Estimated by a model fitted to DFT

HfO2 (Pca21), Lu on Hf's site next to N on O's site / surrogate DFT-HSE06 / binding energy E_b (Lu_Hf′ + N_O• → (Lu_Hf–N_O)×, > 0 is attractive) 0.26 eV
GaAs, complex formed by a Fe interstitial defect and a Mn-for-Ga substitution / estimated DFT-HSE06 / binding energy E_b (neutral pair from neutral constituents, > 0 is attractive) 1.22 eV
Si, complex formed by a Cu interstitial defect and substitutional Pd / surrogate DFT-HSE06 / binding energy E_b (Pd_Si′ + Cu_i• → (Pd_Si–Cu_i)×, > 0 is attractive) 0.87 eV
β-Ga2O3, complex formed by a Sb-for-Ga substitution and a N-for-O substitution / estimated DFT-HSE06 / binding energy E_b (N_O′ + Sb_Ga•• → (N_O–Sb_Ga)•, > 0 is attractive) 1.64 eV